Task: estimate the ML-HSE06 result for Li2PbS3 (#44).
Answer: estimated band gap 1.52 eV

Q: What does ML-HSE06 give for La15Y3Sn2S20 (P-1)?
A: The estimated band gap is 0.00 eV.

Task: estimate the ML-HSE06 result for SrIn2Se2S2 (#66).
Answer: estimated band gap 2.95 eV

Task: estimate the ML-HSE06 result for Ag24(NO4)(VO4)7 (#197).
Answer: estimated band gap 1.83 eV

Q: What does ML-HSE06 give for Pu2SeS3IBr3 (P-1)?
A: The estimated band gap is 1.75 eV.

Task: estimate the ML-HSE06 result for ordered Sr0.5Ca0.5CO3 (#6).
Answer: estimated band gap 6.69 eV

Task: estimate the ML-HSE06 result for CsScTe2 (#166).
Answer: estimated band gap 1.46 eV

Task: estimate the ML-HSE06 result for Ac6H16N4O6 (#14).
Answer: estimated band gap 4.19 eV

Q: What does ML-HSE06 give for RbCsLiTlF6 (#2)?
A: The estimated band gap is 5.43 eV.

Q: What does ML-HSE06 give for Ba3O2Se (Cmcm)?
A: The estimated band gap is 3.15 eV.

Q: What does ML-HSE06 give for bismuth tellurium chloride (#59)?
A: The estimated band gap is 0.98 eV.

Task: estimate the ML-HSE06 result for ordered Zr0.5Ti0.5Bi2 (#97).
Answer: estimated band gap 0.00 eV

Task: estimate the ML-DD-r²SCANH with spin-orbit coupling result for Ca4HgSe5 (R3m).
Answer: estimated band gap 2.32 eV

Q: What does ML-HSE06 give for Cs2CdTiS4 (#70)?
A: The estimated band gap is 3.43 eV.

Task: estimate the ML-HSE06 result for Be2Mn(CN2)3 (#12).
Answer: estimated band gap 3.54 eV

Task: estimate the ML-HSE06 result for BiIn3Te6 (#11).
Answer: estimated band gap 0.23 eV

Task: estimate the ML-HSE06 result for Rb2Au2TeSe4 (#21).
Answer: estimated band gap 1.34 eV

Q: What does ML-HSE06 give for barium metavanadate (#21)?
A: The estimated band gap is 4.36 eV.

Task: estimate the ML-HSE06 result for Tb2Pd9Ge3 (C2/c) (remark: 4f levels left out).
Answer: estimated band gap 0.00 eV

Task: estimate the ML-HSE06 result for C13H13BrCuN2O2 (P-1).
Answer: estimated band gap 3.08 eV

Q: What does ML-HSE06 give for Sn12Ti2IrNbO32 (Fmmm)?
A: The estimated band gap is 1.86 eV.

Task: estimate the ML-DD-RSH-CAM with spin-orbit coupling result for Rb2SiF6 (P63mc).
Answer: estimated band gap 11.26 eV

Task: estimate the ML-GW (G₀W₀@HSE06) result for TaZn2P3 (#36).
Answer: estimated band gap 1.29 eV

Task: estimate the ML-HSE06 result for NaSr4LiSb2Te2 (P-31c).
Answer: estimated band gap 1.68 eV

Q: What does ML-HSE06 give for Zn2Cu6NiSn2GeS12 (R3m)?
A: The estimated band gap is 0.67 eV.

Task: estimate the ML-HSE06 result for RbPrP4O12 (#4) (remark: 4f levels left out).
Answer: estimated band gap 7.43 eV

Task: estimate the ML-HSE06 result for KAg2NbS4 (I-42m).
Answer: estimated band gap 1.79 eV

Task: estimate the ML-HSE06 result for GdLuZn2SI8 (#146).
Answer: estimated band gap 3.51 eV

Task: estimate the ML-HSE06 result for SiH4Se (#38).
Answer: estimated band gap 4.27 eV

Q: What does an ML model of an optimally tuned hybrid with spin-orbit coupling give for YLuFeN3 (#15)?
A: The estimated band gap is 1.52 eV.

Task: estimate the ML-HSE06 result for V4Rh5Cu5 (#15).
Answer: estimated band gap 0.00 eV

Task: estimate the ML-HSE06 result for NdAlGe2O7 (C2/c) (remark: 4f levels left out).
Answer: estimated band gap 5.47 eV